# Output of a DFT surrogate

With ML-r2SCAN+rVV10, we obtain for AgKSe (space group Cmcm, #63) (remark: without LO-TO splitting) a highest-frequency Γ mode without LO–TO splitting of 215 1/cm. With ML-r2SCAN+rVV10, we obtain for BiCaSr<sub>2</sub>N (space group P4/mmm, #123) (remark: without LO-TO splitting) a highest-frequency Γ mode without LO–TO splitting of 297 1/cm. With ML-r2SCAN+U, we obtain for NiBa<sub>2</sub>O<sub>4</sub> (space group R-3m, #166) (remark: without LO-TO splitting) a highest-frequency Γ mode without LO–TO splitting of 619 1/cm. Calculations on Cd<sub>3</sub>Si<sub>2</sub>SnP<sub>6</sub> (space group I-42d, #122) with ML-r2SCAN meta-GGA (remark: without LO-TO splitting) yield a highest-frequency Γ mode without LO–TO splitting of 473 1/cm. Calculations on Pd<sub>4</sub>ScP<sub>2</sub> (space group Cmc2<sub>1</sub>, #36) with ML-r2SCAN meta-GGA (remark: without LO-TO splitting) yield a highest-frequency Γ mode without LO–TO splitting of 393 1/cm. With ML-r2SCAN+rVV10, we obtain for SnCuKTe<sub>2</sub> (space group Pnma, #62) (remark: without LO-TO splitting) a highest-frequency Γ mode without LO–TO splitting of 174 1/cm. Calculations on TaFeCaO<sub>5</sub> (space group C2/c, #15) with ML-r2SCAN meta-GGA (remark: without LO-TO splitting) yield a highest-frequency Γ mode without LO–TO splitting of 883 1/cm. Calculations on AgLu<sub>3</sub>GeS<sub>7</sub> (space group P2<sub>1</sub>2<sub>1</sub>2, #18) with ML-r2SCAN meta-GGA (remark: without LO-TO splitting) yield a highest-frequency Γ mode without LO–TO splitting of 418 1/cm. With ML-r2SCAN+rVV10, we obtain for LaSiTe<sub>3</sub> (space group P2<sub>1</sub>/c, #14) (remark: without LO-TO splitting) a highest-frequency Γ mode without LO–TO splitting of 454 1/cm. With ML-r2SCAN meta-GGA, we obtain for copper zinc silicon selenide (Cu<sub>2</sub>ZnSiSe<sub>4</sub>) (space group I-4, #82) (remark: without LO-TO splitting) a highest-frequency Γ mode without LO–TO splitting of 393 1/cm. Calculations on Ga<sub>2</sub>ScLiSi<sub>3</sub>O<sub>11</sub> (space group P6<sub>3</sub>/mmc, #194) with ML-r2SCAN meta-GGA (remark: without LO-TO splitting) yield a highest-frequency Γ mode without LO–TO splitting of 1120 1/cm. Calculations on SnZnCdTe<sub>4</sub> (space group I-4, #82) with ML-r2SCAN meta-GGA (remark: without LO-TO splitting) yield a highest-frequency Γ mode without LO–TO splitting of 192 1/cm. Calculations on NiBaS<sub>2</sub> (space group R-3m, #166) with ML-r2SCAN+rVV10 (remark: without LO-TO splitting) yield a highest-frequency Γ mode without LO–TO splitting of 325 1/cm. Calculations on Gd<sub>2</sub>BaO<sub>4</sub> (space group P2<sub>1</sub>/c, #14) with ML-r2SCAN meta-GGA (remark: without LO-TO splitting) yield a highest-frequency Γ mode without LO–TO splitting of 599 1/cm. Calculations on NaTaRu2Br4O6 (space group Pm) with ML-r2SCAN meta-GGA (remark: without LO-TO splitting) yield a highest-frequency Γ mode without LO–TO splitting of 855 1/cm. Calculations on swedenborgite BaCaCo4O7 with ML-HSE06 hybrid DFT (remark: without LO-TO splitting) yield a highest-frequency Γ mode without LO–TO splitting of 721 1/cm. Calculations on strontium sulfite (SrSO<sub>3</sub>) (space group R3m, #160) with ML-r2SCAN meta-GGA (remark: without LO-TO splitting) yield a highest-frequency Γ mode without LO–TO splitting of 961 1/cm. Calculations on ZnKP<sub>3</sub>O<sub>9</sub> (space group R3m, #160) with ML-r2SCAN meta-GGA (remark: without LO-TO splitting) yield a highest-frequency Γ mode without LO–TO splitting of 1305 1/cm. Calculations on TaLa<sub>3</sub>O<sub>7</sub> (space group P-1, #2) with ML-r2SCAN meta-GGA (remark: without LO-TO splitting) yield a highest-frequency Γ mode without LO–TO splitting of 796 1/cm. With ML-r2SCAN meta-GGA, we obtain for SnIrHfLi (space group F-43m, #216) (remark: without LO-TO splitting) a highest-frequency Γ mode without LO–TO splitting of 339 1/cm. Calculations on BeAl2Si2 (space group C2/m) with ML-r2SCAN meta-GGA (remark: without LO-TO splitting) yield a highest-frequency Γ mode without LO–TO splitting of 542 1/cm. Calculations on PuAcK<sub>2</sub>O<sub>6</sub> (space group P2<sub>1</sub>/c, #14) with ML-r2SCAN+U (remark: without LO-TO splitting) yield a highest-frequency Γ mode without LO–TO splitting of 729 1/cm. With ML-r2SCAN meta-GGA, we obtain for barium monogermanide (BaGe) (space group Cmcm, #63) (remark: without LO-TO splitting) a highest-frequency Γ mode without LO–TO splitting of 175 1/cm. Calculations on AuAgCs<sub>2</sub>H<sub>6</sub> (space group I4/mmm, #139) with ML-r2SCAN meta-GGA (remark: without LO-TO splitting) yield a highest-frequency Γ mode without LO–TO splitting of 2076 1/cm.